Please note that all values here are machine-learned estimates of the indicated method's results, not actual calculations or measurements. Some random noise has been added.

Note that the ML-estimated r2SCAN interfacial work of separation (both surfaces relaxed, impurity retained by the one that binds it more strongly) for Ga-terminated Ti2GaC(0001) covered first with chlorine at 4.1 atoms per nm² and then with Sn(100) (remark: not checked against measurements) is about 0.4 J/m2.
This section concerns a pair made of substitutional vanadium on the Hf site and substitutional Co on the Hf site in o-hafnium oxide (Pca2$_1$), whose binding energy of the complex (isolated defects minus complex) for neutral defects in ML-estimated HSE06 is 5.0 eV.
According to ML-estimated HSE06, the E_bind (neutral defects, positive = bound) for Bi on C's site next to W on Si's site in 3C-SiC (F-43m) equals 1.80 eV.
ML-estimated HSE06 predicts the pairing energy (> 0 is attractive) for neutral defects for the O_Ge-Ca_Ge associate in zinc-blende SiGe (alloy with ordered site occupancy) to be 3.0 eV.
What does ML-estimated r2SCAN give for the separation energy per unit area (after relaxation, impurity kept on the side that minimizes the energy) of a layer of Bi(0001) on a substrate of Pd2Si(0001) with 9.0 fluorine atoms per square nanometre sandwiched between them (remark: not checked against measurements)? about 0.4 J/m2.
